A machine-learned model estimated all of the following values to approximate the stated functional; they are not calculations or measurements. Some random noise has been added.

For the binding energy (separated minus paired, all defects neutral) for Cd occupying one Zr site adjacent to Cr occupying one Zr site in Hf0.5Zr0.5O2 in hafnia's polar orthorhombic form, with Hf and Zr in alternate (001) planes, the estimated HSE06 value is 1.6 eV.
The estimated HSE06 data give the defect-defect binding energy for a single Sb atom replacing N and one B atom in an interstitial position side by side in bulk hexagonal BN (remark: all defects neutral) as 3.1 eV.
We report the estimated HSE06 pair binding energy for the Au interstitial in the first coordination shell of a single Mn interstitial in cubic BN (remark: all defects neutral) as 3.90 eV.
Based on estimated HSE06, the neutral-pair binding energy (positive when the pair is more stable than its separate neutral parts) for a single Li interstitial with Ni substituting for Cu as its nearest neighbour in cuprite Cu2O is estimated at 0.9 eV.
This section concerns a single F atom replacing O and interstitial O side by side in La2O3 (P-3m1) (remark: all defects neutral), whose defect-pair binding energy in estimated HSE06 is about 3.27 eV.
If you need the defect-defect binding energy for a defect pair in wurtzite ZnO with one C atom in place of a host Zn atom next to Ru substituting for Zn (remark: all defects neutral), estimated HSE06 gives about 0.8 eV.
The estimated HSE06 number for the binding energy (energy released when two neutral defects form a neutral pair) of Se occupying one O site and the As-on-O substitution on neighbouring sites in LaAlO3 is 1.4 eV.
Property: neutral-pair binding energy; system: the Sb_S substitutional defect paired with one Na atom adsorbed on the sheet at nearest-neighbour distance in monolayer MoS2; estimated HSE06 value: about 1.5 eV.
The value we adopt for the estimated HSE06 binding energy (energy released when two neutral defects form a neutral pair) of a pair of adjacent defects in monolayer MoSe2 comprising the Bi_Mo substitutional defect and the Se vacancy is 2.65 eV.
For the W_i defect with S on the Te sublattice as its nearest neighbour in zinc-blende ZnTe, the association energy (energy released on pairing, with all species neutral) expected from estimated HSE06 is 0.0 eV.
Estimated defect binding energy (pair and separate parts all uncharged, positive means bound) for Na substituting for Ga and a single P atom replacing O side by side in β-Ga2O3 (estimated HSE06): 2.1 eV.
Based on estimated HSE06, the neutral binding energy (referenced to the two isolated neutral defects, positive if pairing is favoured) for the 1NN complex of Mo at an interstitial site with the Ga-on-Cu substitution in cuprite Cu2O is estimated at about 1.9 eV.
The value we adopt for the estimated HSE06 neutral complex binding energy of the Au interstitial as a nearest neighbour of the O monovacancy in ZnO (P63mc) is 3.9 eV.
Next is a complex of a single vanadium atom replacing Ga and a vacancy left by a missing Ga atom at nearest-neighbour separation in GaSb (remark: all defects neutral), where estimated HSE06 puts the defect-pair binding energy at about 0.9 eV.
